Q: What does ML-DFT-r2SCAN give for cubic CdRh2O4 (space group Fd-3m)?
A: The estimated band gap is 1.2 eV.

Q: What does ML-r2SCAN+rVV10 give for MgGeP2 (110) [I-42d] covered by KCl (100) [Fm-3m] (remark: this method failed a lab check)?
A: The ideal work of separation is 0.3 J/m².

Q: What does ML-DFT-r2SCAN give for Cs2LaEuO4 (space group P21/c)?
A: The estimated band gap is 0.4 eV.

Task: estimate the ML-DFT-r2SCAN result for trigonal SrY5Ni2S6 (space group P-31m).
Answer: estimated band gap 0.0 eV